These calculated values have been blurred a little, so none is exact

Compound  Symmetry  System  Method  Remark  Energy barrier for three-dimensional migration [eV]
SnO2  P42/mnm  Ru migration by the interstitial mechanism, rutile, charge +2  approximate r²SCAN  At the highest saddle the closed shell isn't the lowest electronic state; If the spin changes on the way, to 2 unpaired electrons, the barrier in r2SCAN could be as low as 1.88 eV  2.79
gallium(III) arsenide  -  interstitial molybdenum (Mo_i) diffusion, neutral charge state  approximate HSE06  If the spin changes on the way, to 4 unpaired electrons, the barrier in r2SCAN could be as low as 1.26 eV; If the spin changes on the way, to 4 unpaired electrons, the barrier in HSE06 could be as low as 1.27 eV; If the spin changes on the way, to 2 unpaired electrons, the barrier in r2SCAN in the smaller cell could be as low as 1.69 eV  2.08